Neural-network predictions:

ML-r²SCAN+rVV10 run on TlLiHfGeO5 (space group P21) finished: predicted E_gap = 3.68 eV